Estimated by a model fitted to DFT

| formula | theory | remark | result |
|---|---|---|---|
| I41/amd WB(001) on I4/mcm Fe2B(001) | ML-estimated r2SCAN+rVV10 | - | work of separation per unit area 6.29 J m⁻² |
| film of cubic SrHg(110) on monoclinic HgCdO₂(111̄) | ML-estimated r2SCAN+rVV10 | this method failed a lab check: work of separation | work of separation per unit area 2.16 J m⁻² |
| film of TaN(101̄0) [P6̄2m] on cubic YIr₂(110) | ML-estimated r2SCAN+rVV10 | - | work of separation per unit area 4.06 J m⁻² |
| film of cubic NdPt₂(110) on cubic YRh₂(100) | ML-estimated r2SCAN+rVV10 | - | work of separation per unit area 3.56 J m⁻² |
| film of cubic Ac(111) on cubic Na(100) | ML-estimated r2SCAN+rVV10 | - | work of separation per unit area 0.71 J m⁻² |
| film of orthorhombic NdRhO₃(001) on rhombohedral InF₃(011̄2) | ML-estimated r2SCAN+rVV10 | - | work of separation per unit area 1.61 J m⁻² |
| LiNbO₃(112̄0) with a NiAl(110) overlayer | ML-estimated r2SCAN+rVV10 | this method failed a lab check: a work of adhesion's change between two substrates | interface separation energy 0.89 J m⁻² |
| Pm-3n V3Si(110) on P-3m1 HfS2(0001) | ML-estimated r2SCAN+rVV10 | this method failed a lab check: work of separation | work of separation per unit area 2.5 J m⁻² |
| film of cubic ScNi₂(111) on cubic VN(100) | ML-estimated r2SCAN+rVV10 | - | work of separation per unit area 2.77 J m⁻² |
| film of hexagonal Er(101̄0) on cubic CoAl(110) | ML-estimated r2SCAN+rVV10 | - | work of separation per unit area 3.28 J m⁻² |
| Pd-terminated PdCoO₂(0001) with a V(110) overlayer | ML-estimated r2SCAN+rVV10 | this method has passed no lab check, and failed one on pairs that react | interface separation energy 6.56 J m⁻² |
| film of tetragonal PbBrF(001) on cubic CdTe(100) | ML-estimated r2SCAN+rVV10 | - | work of separation per unit area 0.2 J m⁻² |
| film of hexagonal Mo₂GaC(0001) on cubic Mo(110) | ML-estimated r2SCAN+rVV10 | - | work of separation per unit area 5.57 J m⁻² |
| film of cubic MgAg(100) on tetragonal SrZnF₄(001) | ML-estimated r2SCAN+rVV10 | this method failed a lab check: work of separation | work of separation per unit area 1.2 J m⁻² |
| film of rhombohedral Ba₂NF(101̄4) on orthorhombic Cs₂S₃(010) | ML-estimated r2SCAN+rVV10 | - | work of separation per unit area 0.46 J m⁻² |
| film of tetragonal Cu₂ZnGeSe₄(101) on tetragonal ZnGeP₂(101) | ML-estimated r2SCAN+rVV10 | - | work of separation per unit area 0.94 J m⁻² |
| film of tetragonal Si₃Ge(112) [diamond structure (110)] on cubic ScPtSb(110) | ML-estimated r2SCAN+rVV10 | - | work of separation per unit area 2.01 J m⁻² |
| film of orthorhombic NbB(010) on hexagonal Tc(101̄1) | ML-estimated r2SCAN+rVV10 | - | work of separation per unit area 5.2 J m⁻² |
| film of hexagonal Ti₃Al(101̄0) on cubic SnTe(100) | ML-estimated r2SCAN+rVV10 | this method failed a lab check: work of separation | work of separation per unit area 2.38 J m⁻² |
| Pm-3m NbIr3(110) on C2/m CuAl(11-2) | ML-estimated r2SCAN+rVV10 | - | work of separation per unit area 4.9 J m⁻² |
| Fm-3m Cu(100) on P63/mmc Ti(0001) | ML-estimated r2SCAN+rVV10 | - | work of separation per unit area 4.25 J m⁻² |
| film of tetragonal CuAlSe₂(110) on tetragonal Ga₂AsP(112) [zincblende (110)] | ML-estimated r2SCAN+rVV10 | - | work of separation per unit area 1.48 J m⁻² |
| Imma Zn2SnO4(010) [spinel (110)] on Fm-3m LiI(110) | ML-estimated r2SCAN+rVV10 | - | work of separation per unit area 1.13 J m⁻² |
| film of tetragonal TiH₂(101) on orthorhombic CrSBr(001) | ML-estimated r2SCAN+rVV10 | this method failed a lab check: work of separation | work of separation per unit area 0.25 J m⁻² |